Approximate values from a learned model (not simulated directly).

| Crystal | Symmetry | Theory | Result |
|---|---|---|---|
| RbHg2Nb3O10 | C2/c | ML-r2SCAN | incompressibility 87 GPa |
| Bi4PoTe4Se(001) surface | P2/m | ML-r2SCAN | surface energy per unit area 0.10 J/m2 |